Estimates for ideal, clean interfaces

Cr(110) on Si-ended RuSi(111) (caesium chloride structure) by surrogate r2SCAN+rVV10 (remark: this method has passed no lab check, and failed one on pairs that react) => ideal work of separation 3.78 J/m^2
Th(100) (Fm-3m) on top of PtS2(0001) (P-3m1) by surrogate r2SCAN+rVV10 (remark: this method failed a lab check: work of separation) => ideal work of separation 2.48 J/m^2
AlGaN2(110) (Pmc2_1) [wurtzite (10-10)] on top of AgAlSe2(103) (I-42d) by surrogate r2SCAN+rVV10 => ideal work of separation 1.85 J/m^2
Pb(110) (Fm-3m) on top of Cu3Al(100) (Pmmn) by surrogate r2SCAN+rVV10 => ideal work of separation 1.59 J/m^2
TiTe2(0001) (P-3m1) on top of NiGe(101) (Pnma) by surrogate r2SCAN+rVV10 => ideal work of separation 1.14 J/m^2
ScSe(100) (Fm-3m) on top of Ru(10-11) (P6_3/mmc) by surrogate r2SCAN+rVV10 => ideal work of separation 2.61 J/m^2
P6/mmm YB2(10-10) on I4/mmm Y2BiO2(103) by surrogate r2SCAN+rVV10 => ideal work of separation 2.48 J/m^2
BaO2(001) (I4/mmm) on top of Ga2O3(10-11) (R-3c) by surrogate r2SCAN+rVV10 => ideal work of separation 0.78 J/m^2